Estimates, from a fitted model

For each compound: ML-estimated energy gap [electron-volts]; ML-estimated thermal conductivity [W/m·K]; ML-estimated heat of formation [eV/atom]; ML-estimated melting temperature T_m [kelvins]; ML-estimated bulk modulus [GPa]
MgTeO4: 3.92 18 -1.9 1600 154
Zn2Si2Te3As6: 0.93 1.8 -0.23 990 45.1
Na7SbS6 (P213): 2.55 1.0 -1.1 980 24.7
Si0.9Pb0.1: 0.52 12 0.06 1200 88
Cs2LiDyBr6: 5.74 0.46 -2.2 1000 17.2
Zn5Ga2S8: 3.32 6.1 -1.0 1600 64
Zn(ClO3)2: 6.94 1.6 -0.42 470 20.9
Sr2LiReO6: 2.47 2.3 -2.5 1800 102
Cl0.12Pb0.28Ca0.3Sr0.3MoO4: 3.40 1.7 -2.3 1400 71
CoBr3: 1.76 1.3 -0.59 500 14.9
K0.1Na0.9LiZnS2: 3.43 2.0 -1.3 1200 42.3
Y2NiSe4: 0.85 1.5 -1.6 1600 63
YbSmO3: 4.20 3.2 -3.8 2600 153
Ag0.94Na0.06Br: 2.59 0.44 -0.56 680 35.5
Eu3Be2Sn3S11: 1.98 1.4 -1.3 1300 42.3
Tl2Ag2GeS4: 2.09 0.35 -0.35 850 28.8
TlAsSe1.6S0.4: 1.44 0.53 -0.25 640 20.8
Eu2N0.04P0.96Br: 1.20 1.7 -1.8 1600 34.9
Zn2Ga2S5: 3.15 3.1 -0.9 1300 59
NaGdCo2O5: 1.29 4.5 -2.1 1700 139
EuTeS3: 1.17 1.2 -1.1 1100 37.3
K9GaSb4: 0.92 0.79 -0.54 990 16.4
RbK2N: 1.04 1.5 0.16 610 16.0
Li3GaSiO5: 6.62 6.0 -2.7 1600 86
KSe0.4S1.6: 2.25 0.9 -0.8 610 15.0
Rb2La2Sb2Se9: 1.53 0.64 -1.2 1100 23.4
ordered Cd0.5Mg0.5Te: 2.37 2.5 -0.76 1300 39.2
BaLa2Se4: 2.19 1.1 -2.3 1900 55
Al2.88As4GaIn0.12: 2.13 12 -0.54 1600 73
NaLa4CoO8: 2.37 1.6 -3.1 1900 118
Sb0.1Dy1.9S3: 2.56 1.4 -2.2 1900 84
BaSnV2O8: 2.88 3.1 -2.5 1600 53